* tetragonal In5WC3N11 (P4_2/m): ML-HSE06 predicted energy gap 2.0 eV
* triclinic Ge7H12Cl3NO4 (P-1): ML-HSE06 predicted energy gap 4.2 eV
* monoclinic Cs3VO3S (P2_1/m): ML-HSE06 with spin-orbit coupling predicted energy gap 4.4 eV
* monoclinic C7H7IO3 (P2_1/c): ML-HSE06 predicted energy gap 4.0 eV